tetragonal Ru2IrGa3 (P4/mmm) / ML-DFT-r2SCAN / plasma frequency: 6.45 eV
orthorhombic Fe5Ni6Ir (Immm) / ML-DFT-r2SCAN / plasma frequency: 5.17 eV